crystal & symmetry & case & functional & remark & result \\
\hline
ScCo3Si2 & P6/mmm & - & ML-r2SCAN, quasi-harmonic to first order & - & mean linear thermal expansion coefficient at room temperature from r2SCAN 8.6 ppm/°C \\
ZnS (zinc sulfide) & Pnma & lithium-for-zinc substitution (Li(Zn)) & ML-r2SCAN+rVV10 with HSE06 band edges & further charges may be stable & (0/1-) thermodynamic transition level above the valence band edge 0.33 eV \\